Approximate values from a learned model for known or invented materials.

Q: What does ML-r2SCAN+rVV10 give for C<sub>14</sub>H<sub>12</sub>O<sub>8</sub>S<sub>4</sub> [P-1, No. 2]?
A: The energy of formation is -0.35 eV per atom.

Q: What does ML-r2SCAN with HSE06 band edges give for TiAl<sub>2</sub> deposited on InAlP<sub>2</sub>(001) (remark: this method failed a lab check)?
A: The electron barrier is 0.90 eV.

Q: What does ML-DFT (r2SCAN) give for LaDyGa2Zn [I4mm]?
A: The plasma frequency is 3.22 eV.

Task: estimate the ML-r2SCAN+rVV10 result for glassy SiBO<sub>x</sub>N<sub>y</sub> (Si:B = 87:13, O:N = 82:18) (remark: a learned potential made the glass).
Answer: density 2.30 g/cm³

Task: estimate the ML-DFT (r2SCAN) result for glassy Zr<sub>0.2</sub>Te<sub>0.65</sub>S<sub>0.15</sub> (remark: a learned potential made the glass).
Answer: static dielectric constant 25.4

Q: What does ML-r2SCAN with HSE06 band edges give for an As-on-Ga antisite defect in luzonite-type In<sub>0.25</sub>Ga<sub>0.75</sub>As (remark: further charges may be stable)?
A: The transition level above valence band (+1/0) is 0.72 eV.

Q: What does ML-r2SCAN+rVV10 with HSE06 band edges give for Ti(0001) on top of YAlO<sub>3</sub>(100)?
A: The electron barrier is 2.42 eV.

Q: What does ML-DFT (r2SCAN) give for Hf2MgBeCuO7 [Pmn21]?
A: The electronic permittivity is 4.42.

Q: What does ML-r2SCANh give for Sb15RhO16 [Cm]?
A: The energy of formation is -1.09 eV per atom.

Task: estimate the ML-hybrid DFT (HSE06) result for the (10-10) surface of NaInF4 [P31] (from the bulk band edges).
Answer: ionization potential 10.48 eV

Q: What does ML-hybrid DFT (HSE06) give for Rh substituting for Bi in bismuth selenide [Pnma, No. 62] (remark: further charges may be stable)?
A: The transition level above valence band (+1/0) is 0.32 eV.

Task: estimate the ML-DFT (r2SCAN) result for Li2Sn4Sb4ON [P2/m].
Answer: estimated band gap 0.00 eV

Task: estimate the ML-hybrid DFT (HSE06) result for Ca<sub>5</sub>Be<sub>4</sub>Zn<sub>6</sub>Hg<sub>5</sub>S<sub>20</sub> [C2/c, No. 15].
Answer: electronic permittivity 5.54

Q: What does ML-r2SCAN+rVV10 give for Pd(001) on top of Mo<sub>5</sub>Si<sub>3</sub>(101) (remark: this method failed a lab check)?
A: The work of separation is 4.50 J/m².

Task: estimate the ML-r2SCAN+rVV10 with HSE06 band edges result for ZrS<sub>3</sub> monolayer contacted by VS<sub>2</sub> (remark: this method failed a lab check).
Answer: electron barrier 0.95 eV

Task: estimate the ML-r2SCAN with HSE06 band edges result for Ti<sub>2</sub>Pd<sub>3</sub> deposited on CdS(0001) (remark: this method failed a lab check).
Answer: electron barrier -0.14 eV

Q: What does ML-r2SCAN+U give for InCrF4 [C2/m]?
A: The mean electron mass is 2.22 electron masses.

Task: estimate the ML-hybrid DFT (HSE06) result for the (01-13) Ra<sub>3</sub>O<sub>2</sub>S surface [P-3m1, No. 164] (from the bulk band edges).
Answer: ionization potential 3.92 eV

Task: estimate the ML model of a dielectric-dependent hybrid+SOC result for the SrSnO<sub>3</sub>/Sr<sub>0.5</sub>Pb<sub>0.5</sub>ZrO<sub>3</sub> interface (substrate: Ca<sub>0.5</sub>Pb<sub>0.5</sub>HfO<sub>3</sub>(001)) (remark: this method failed a lab check).
Answer: hole barrier from the first layer into the second -1.59 eV

Task: estimate the ML-DFT (r2SCAN) result for the (111) surface of ScYSb [F-43m].
Answer: work function 3.18 eV

Task: estimate the ML-DFT (r2SCAN) result for CaTa<sub>4</sub>Si<sub>12</sub> [Pmmm, No. 47].
Answer: energy of formation -0.24 eV per atom

Q: What does ML-DFT (r2SCAN) give for Al9PbBi2Sb7Te [R3m]?
A: The hole mass is 0.43 m_e.

Q: What does ML-r2SCAN+U+rVV10 and HSE06 give for Cs<sub>2</sub>KFeCl<sub>6</sub> [P-1, No. 2]?
A: The electronic permittivity is 2.83.

Task: estimate the ML-DD-RSH-CAM result for F vacancy in Sr3Al2F12 [Pnnm] (remark: further charges may be stable).
Answer: transition level above valence band (0/-1) 9.34 eV